Estimated by a model fitted to DFT

We ran ML-HSE06 on a Ti_Mo substitution paired with titanium in place of one molybdenum atom in 2H-MoS2 [P63/mmc] (remark: shallow levels aren't counted) and found that its location of ε(-2/-3) above the valence band edge is 1.26 eV.
We ran ML-HSE06 on the C_i-Cr_i pair in wurtzite AlN and found that its defect-pair binding energy for C_i(0) + Cr_i(+1) → C_i–Cr_i(+1) is 1.74 eV.
When an As atom occupying a Si site beside Al in place of one C atom in 4H-SiC is calculated with ML-estimated HSE06, the binding energy (positive if they attract) (Fermi level at the valence band's top) is -0.02 eV.
We ran ML-predicted HSE06 on Be at a site normally held by Hf directly beside substitutional W on the Hf site in monoclinic HfO2 [P21/c] and found that its fixed-charge binding energy (q = -3) is -0.21 eV.